The numbers that follow are not calculations or measurements: all are machine-learned estimates of what the specified method would give. Some random noise has been added.

Within the estimated r2SCAN approximation, the interfacial work of separation (both surfaces relaxed, impurity retained by the one that binds it more strongly) for Pd(001) deposited over Si at an areal density of 10.3 nm^-2 on NbN(001) (rock salt structure) (remark: not checked against measurements) takes the value about 1.7 J/m².
Q: What is the estimated HSE06 neutral-pair binding energy (positive when the pair is more stable than its separate neutral parts) for an extra Na atom between lattice sites directly beside Sb on the Te sublattice in CdTe (F-43m)? A: 1.8 eV.
For an extra Au atom on the monolayer and an extra Ni atom on the monolayer in adjacent positions in the monolayer WS2 lattice, we find the estimated HSE06 defect binding energy (pair and separate parts all uncharged, positive means bound) to be 2.5 eV.
For the Pt-on-Ge substitution as a nearest neighbour of Nb at a site normally held by Ge in SiGe, ordered as zinc blende (the real alloy is random), estimated HSE06 gives the neutral-state binding energy as 1.74 eV.
